# Values estimated by a neural network for materials that may not exist

Compound & Symmetry & Case & Functional & Result \\
\hline
orthorhombic LaHfAu2 & Cmcm & - & ML-r2SCAN meta-GGA & volume-normalized absorption cross section of a small nanosphere in water (400–700 nm) 22.5 μm²/μm³ \\
orthorhombic MoTe2O7 & Pmn2_1 & germanium in an interstitial position (Ge_i) & ML-r2SCAN+rVV10, against HSE06's band edges & depth of the defect's deepest level from the nearer band edge 1.47 eV \\
NdRhSi3 & I4mm & - & ML-r2SCAN meta-GGA & average interband contribution to Im(ε) in the 800–2500 nm range 31.3 \\
monoclinic Tm(OH)2Br & P2_1/m & - & ML-r2SCAN + spin-orbit coupling & conduction-band spin splitting Δ_c 0.0 meV \\
monoclinic Mn3Zr(PO4)4 & Pm & - & ML-r2SCAN+U & spacing between the uppermost valence band and the next one of like spin 0.385 eV \\
monoclinic SnSO & C2 & - & ML-r2SCAN meta-GGA & longitudinal piezoelectric d constant maximised over direction 14.6 pC/N \\
orthorhombic CePtSe2 & Cmcm & - & ML-r2SCAN meta-GGA & mean atomic volume 23.1 Å³ per atom \\
trigonal Y2Te4Pb & P3m1 & - & ML-r2SCAN+rVV10 & cohesive energy with SOC 4.05 eV/atom \\
monoclinic HfMoO5 & C2/c & (100) slab, from the bulk band edges & ML-r2SCAN meta-GGA & E_vac − E_CBM 5.01 eV \\
orthorhombic Sr3Ir3Ga & Cmcm & - & ML-r2SCAN meta-GGA & elastic stiffness constant C11 124 GPa \\
triclinic CeCo2Sb2 & P1 & - & ML-r2SCAN meta-GGA & max. atomic moment 1.37 Bohr magnetons \\
tetragonal In2Te5 & I4/m & (121) slab & ML-r2SCAN+rVV10 & predicted electronic band gap of the surface 1.20 eV \\